Properties predicted by machine learning (not first-principles results):

| crystal | theory | remark | result |
|---|---|---|---|
| amorphous SiO$_2$–Sc$_2$O$_3$–TiO$_2$ (78.4 mol% SiO$_2$, 13.6 mol% Sc$_2$O$_3$, 8 mol% TiO$_2$) | ML-r2SCAN | a learned potential made the glass | predicted gap with tail states 3.6 eV |
| amorphous Se97Al3 oxynitride with 40% N | ML-r2SCAN | a learned potential made the glass | predicted gap with tail states 2.2 eV |
| amorphous Sb$_{27}$Se$_{73}$ (at.%) | ML-HSE06 | a learned potential made the glass | predicted gap without tail states 1.4 eV |
| amorphous Si$_{0.71}$La$_{0.29}$O$_{1.72}$N$_{0.09}$ | ML-r2SCAN | a learned potential made the glass | predicted gap with tail states 4.0 eV |
| amorphous Ti61Si21Sc18 oxide | ML-r2SCAN | a learned potential made the glass | predicted gap with tail states 3.0 eV |
| amorphous Sb$_{16}$Te$_{31}$Se$_{53}$ (at.%) | ML-r2SCAN+D3 | a learned potential made the glass | predicted gap without tail states 1.0 eV |
| amorphous Ge$_{18}$Si$_{18}$S$_{64}$ (at.%) | ML-HSE06 | a learned potential made the glass | predicted gap without tail states 3.2 eV |
| amorphous Al53S47 oxynitride with 33% N | ML-r2SCAN | a learned potential made the glass | predicted gap with tail states 3.1 eV |
| amorphous Si38Al35Sc27 oxide | ML-HSE06 | a learned potential made the glass | predicted gap with tail states 5.6 eV |
| amorphous Ga$_{10}$Sb$_{13}$Se$_{61}$S$_{16}$ (at.%) | ML-r2SCAN+D3 | a learned potential made the glass | predicted gap without tail states 1.2 eV |
| amorphous Ta48Al25La23As4 oxide | ML-r2SCAN | a learned potential made the glass | predicted gap with tail states 3.9 eV |
| amorphous Si74Mg26 oxide | ML-r2SCAN | a learned potential made the glass | predicted gap with tail states 4.5 eV |
| amorphous Ga$_{25}$Ge$_9$S$_{66}$ (at.%) | ML-r2SCAN+D3 | a learned potential made the glass | predicted gap without tail states 2.2 eV |
| amorphous Si87Ta13 oxide | ML-r2SCAN | a learned potential made the glass | predicted gap with tail states 4.5 eV |
| amorphous Si$_{0.95}$Sc$_{0.05}$O$_{1.34}$N$_{0.42}$ | ML-HSE06 | a learned potential made the glass | predicted gap with tail states 4.5 eV |
| amorphous As$_{19}$Sb$_{18}$Te$_{63}$ (at.%) | ML-r2SCAN+D3 | a learned potential made the glass | predicted gap without tail states 0.9 eV |
| amorphous Se50La40Mg10 oxide | ML-r2SCAN | a learned potential made the glass | predicted gap with tail states 3.5 eV |
| amorphous Ta49Si46Mg5 oxide | ML-r2SCAN | a learned potential made the glass | predicted gap with tail states 3.8 eV |
| amorphous Ga$_9$Se$_{19}$S$_{72}$ (at.%) | ML-r2SCAN+D3 | a learned potential made the glass | predicted gap without tail states 1.8 eV |
| amorphous Si$_{0.51}$Al$_{0.37}$Sc$_{0.12}$O$_{1.21}$N$_{0.36}$ | ML-HSE06 | a learned potential made the glass | predicted gap with tail states 4.4 eV |
| amorphous Ge29Sb16Te55 | ML-HSE06 | a learned potential made the glass | predicted gap without tail states 1.2 eV |
| amorphous Sb85La10Mg5 oxide | ML-HSE06 | a learned potential made the glass | predicted gap with tail states 3.6 eV |
| amorphous Si82Al18 oxynitride with 23% N | ML-HSE06 | a learned potential made the glass | predicted gap with tail states 5.0 eV |
| amorphous Ga67Si21Ta12 oxide | ML-r2SCAN | a learned potential made the glass | predicted gap with tail states 3.7 eV |
| amorphous As$_{66}$S$_{34}$ (at.%) | ML-HSE06 | a learned potential made the glass | predicted gap without tail states 2.1 eV |
| amorphous SrO–SiO$_2$–TiO$_2$ (64 mol% SrO, 30 mol% SiO$_2$, 6 mol% TiO$_2$) | ML-r2SCAN | a learned potential made the glass | predicted gap with tail states 3.7 eV |
| amorphous Si36Al30Sr29Ti5 oxide | ML-r2SCAN | a learned potential made the glass | predicted gap with tail states 3.7 eV |
| amorphous As35Si12S27Se26 | ML-r2SCAN+D3 | a learned potential made the glass | predicted gap without tail states 2.0 eV |
| amorphous Ti58Al42 oxynitride with 25% N | ML-r2SCAN | a learned potential made the glass | predicted gap with tail states 2.2 eV |
| amorphous Al61Ta34Si5 oxide | ML-r2SCAN | a learned potential made the glass | predicted gap with tail states 3.9 eV |
| amorphous Al$_2$O$_3$–SiO$_2$–TiO$_2$ (32.5 mol% Al$_2$O$_3$, 63.6 mol% SiO$_2$, 4 mol% TiO$_2$) | ML-HSE06 | a learned potential made the glass | predicted gap with tail states 4.9 eV |
| amorphous Si$_{0.73}$Mg$_{0.27}$O$_{0.99}$N$_{0.49}$ | ML-HSE06 | a learned potential made the glass | predicted gap with tail states 4.4 eV |